ML estimates for real and hypothetical materials (not first-principles results).

We ran ML-r²SCAN on the (11-20) surface of SrCSi3O9 [P-6c2] and found that its ionization potential is 6.73 eV.
We ran ML-r²SCAN on ordered In0.5Ga0.5As0.25P0.75 (101) [#5] and found that its ionization potential is 5.38 eV.